ML-r2SCAN+rVV10 shifted to the HSE06 gap predicts that the potassium calcium cerium telluride K<sub>2</sub>CaCeTe<sub>4</sub> (P-4) has a theoretical maximum power conversion efficiency of a 0.5 μm thick solar cell from direct absorption of 26 %.